Machine-learning estimates, not calculations

formula & system & theory & result \\
\hline
monoclinic HfO2 & vacancy of Hf next to interstitial Na & surrogate HSE06 & binding energy (positive if they attract) (v_Hf(-4) + Na_i(+1) → v_Hf–Na_i(-3)) 3.46 eV \\
c-Si & Ag on Si's site next to N on Si's site & ML-HSE06 & charge-conserving binding energy for Ag_Si(-1) + N_Si(0) → Ag_Si–N_Si(-1) 2 eV \\